# Estimates from a network trained on simulations for materials that may not exist

Compound	Symmetry	Case	Theory	Result
Pt6PbAl	Fm-3m	-	ML-r²SCAN	Young modulus 179 GPa
Ta2ScO6	P2_1, monoclinic	-	ML-r²SCAN+U shifted to the HSE06 gap	predicted absorption threshold measured from the band-gap energy 0.138 eV
Sc4Cr2Pt	R-3m	-	ML-r²SCAN	DOS(E_F) 0.604 per eV per atom
FeAgBa2O6	I4/m, tetragonal	(001) facet	ML-r²SCAN	half the trace of the surface stress tensor (tensile positive) 0.63 N/m